Approximate values from a learned model:

At the ML-r²SCAN level, the (115) face of Cu3La2Si (Fmmm, orthorhombic) shows a work function of 3.23 eV.

At the ML-r2SCAN+rVV10 level, melt-quenched amorphous yttrium boron zirconium oxynitride (B/(Y+B+Zr) = 0.1, Zr/(Y+B+Zr) = 0.03, N/(N+O) = 0.31) (remark: a learned potential made the glass) shows a Young's modulus of 105 GPa.

According to ML-r²SCAN, Os2Sb3 (Pbcn, orthorhombic) (remark: without LO-TO splitting) has a top optical phonon of 255 cm⁻¹.

According to ML-r²SCAN, Sr4Ca2LaKHf8O24 (Pm) has a bulk modulus of 168 GPa.

According to ML-optB86b-vdW, AsS2 (C2/m, monoclinic) has an energy of formation of -0.09 eV per atom.

According to ML-HSE06 with spin–orbit coupling, the InAs1−xPx (x = 0.25)/In0.125Al0.125Ga0.75As0.5Sb0.5 interface, strained to In0.375Ga0.625Sb (001) (remark: this method failed a lab check) has an electron barrier from the first layer into the second of 0.35 eV.

According to ML-r2SCAN+rVV10, the (30-1) surface of LaAc5P6 (C2/m) has a work function of 3.54 eV.

According to ML-r²SCAN, MnCrV2Si (R3m, rhombohedral) has a bulk modulus of 139 GPa.